Output of a DFT surrogate for known or invented materials (not simulated directly)

formula; symmetry; theory; birefringence at 589 nm
C5H5Br2As3; Pbcn; ML-r²SCAN+rVV10 shifted to the HSE06 gap; 0.237